formula & symmetry & system & theory & result \\
\hline
zirconium titanium nitride (ZrTi5N6) & C2/m & (100) facet & an ML model of the study of adsorption in HSE06 (starting from r²SCAN+rVV10's structures) & CO adsorption energy (HSE06) -0.6 eV \\
Al-Rh-Bi compound Al2Rh4Bi3 & Cmce & (110) facet & ML-RPBE & Ead of H using RPBE -0.3 eV \\
Cr2V2Ti2Na3O12 & P21/c & (100) facet & ML-RPBE & Ead of H using RPBE -0.1 eV \\
double perovskite TaNdSr2O6 & - & (100) facet & ML-RPBE & Ead of N using RPBE 2.0 eV \\
Ag-Ga-Al compound Ag3GaAl5 & P3m1 & (10-12) facet & ML-BEEF-vdW, on RPBE's structures & O adsorption energy (BEEF-vdW) -1.5 eV \\
Ni & Fm-3m & (111) surface & ML-r2SCAN & S adsorption energy (r2SCAN) -2.0 eV \\
Ni-Cu compound Ni5Cu3 & C2221 & (101) facet & ML-RPBE & RPBE adsorption energy of OH 0.0 eV \\
Y6Cr2Ge3N3 & Immm & (011) surface & an ML model of the study of adsorption in HSE06+D4 (starting from r²SCAN's structures) & OH adsorption energy (HSE06+D4) -2.5 eV \\
Mg3GeO5 & Cmcm & (130) surface & ML-RPBE & RPBE adsorption energy of OH 1.3 eV \\
Sc-W-Re compound Sc3WRe5 & Imma & (100) facet & ML-r2SCAN & S adsorption energy (r2SCAN) -3.6 eV \\
Ti3Ge2N & P-3m1 & (10-14) facet & an ML model of the study of adsorption in HSE06 (starting from r²SCAN's structures) & HSE06 ΔE_ads(Cl) -1.8 eV \\
calcium hafnium lanthanum carbide (CaHf2LaC5) & P2/m & (101) facet & an ML model of the study of adsorption in HSE06+D4 (starting from r²SCAN+rVV10's structures) & CO adsorption energy (HSE06+D4) -2.1 eV \\